# Predictions of a model fitted to DFT for materials that may not exist

| crystal | symmetry | functional | photovoltaic efficiency limit of a 0.5 μm film from direct optical transitions [%] |
|---|---|---|---|
| Li3CeGaF10 | No. 8 | ML-r2SCAN shifted to the HSE06 gap | 0.1 |
| La3AsTe3 | No. 176 | ML-r2SCAN+rVV10 shifted to the HSE06 gap | 21.7 |
| B6H16N6NiS2 | P-1 | ML-r2SCAN+rVV10 shifted to the HSE06 gap | 0.1 |
| C2H4N8O2Rb2 | No. 14 | ML-r2SCAN+rVV10 shifted to the HSE06 gap | 0.0 |